Learned estimates of DFT results for possibly hypothetical materials (not simulated directly).

ML-r2SCAN run on Lu3InPb4O14 in Pm, (1 0 0) face, from the bulk band edges finished: E_vac − E_VBM = 6.39 eV
ML-r2SCAN run on CaTi4Ge3O12 in R-3, (11-23) face, from the bulk band edges finished: E_vac − E_VBM = 5.45 eV
ML-r2SCAN run on FeIr2S4 in Fd-3m, (111) surface, from the bulk band edges finished: E_vac − E_VBM = 5.33 eV
ML-r2SCAN+rVV10 run on C5H10N2O2 in P21/c, (001) surface, from the bulk band edges finished: E_vac − E_VBM = 5.90 eV
ML-r2SCAN run on CaIrF6 in R-3, (01-12) face, from the bulk band edges finished: E_vac − E_VBM = 7.08 eV
ML-r2SCAN+rVV10 run on Rb3AsSe3 in P213, (1 1 0) face, from the bulk band edges finished: E_vac − E_VBM = 4.47 eV
ML-HSE06 run on RaMn4O9 in P2/c, (1 0 0) face, from the bulk band edges finished: E_vac − E_VBM = 5.02 eV
ML-HSE06 run on SrAg2MnV2O8 in P-3, (10-10) face, from the bulk band edges finished: E_vac − E_VBM = 6.86 eV
ML-r2SCAN+U run on Ba2V3F10 in C2/m, (2 0 -1) face, from the bulk band edges finished: E_vac − E_VBM = 3.56 eV
ML-r2SCAN+U run on CeB2O4Cl in P-1, (0 1 0) face, from the bulk band edges finished: E_vac − E_VBM = 6.06 eV
ML-HSE06 run on KGe(B2O4)F in P21/c, (1 0 0) face, from the bulk band edges finished: E_vac − E_VBM = 6.00 eV
ML-r2SCAN run on Y2VO4(AsO4) in I-4m2, (100) surface, from the bulk band edges finished: E_vac − E_VBM = 8.03 eV